Crystal  Symmetry  System  Theory  Remark  E_form at the VBM (q = +1) [eV]
GaBiN2  P3m1, #156  N monovacancy (V_N), growth conditions most conducive to defect formation  ML-r2SCAN with HSE06 band edges  further charges may be stable  -0.12
BaAl4S7  Pmn21  interstitial H, in the growth that favours it most  ML-r2SCAN with HSE06 band edges  further charges may be stable  -0.59
K2MoO4  I4/mmm  Ho on Mo's site, in the growth that favours it most  ML-r2SCAN with HSE06 band edges  further charges may be stable  2.81
SrCa2Se3  P-3m1, #164  H at an interstitial site (H_i), growth conditions most conducive to defect formation  ML-r2SCAN+rVV10 with HSE06 band edges  further charges may be stable  0.62
SrMg3HfN4  I41/a, #88  Sr antisite on the Mg site (Sr_Mg), growth conditions most conducive to defect formation  ML-r2SCAN with HSE06 band edges  further charges may be stable  0.73
Bi6MgO7(PO4)2  C2, #5  H at an interstitial site (H_i), growth conditions most conducive to defect formation  ML-r2SCAN with HSE06 band edges  further charges may be stable  -1.91
MgCd3O4  P-43m  C on O's site, in the growth that favours it most  ML-r2SCAN with HSE06 band edges  further charges may be stable  3.49
BaMo3O10  P21/c, #14  N replacing O (N_O), growth conditions most conducive to defect formation  ML-r2SCAN with HSE06 band edges  further charges may be stable  2.36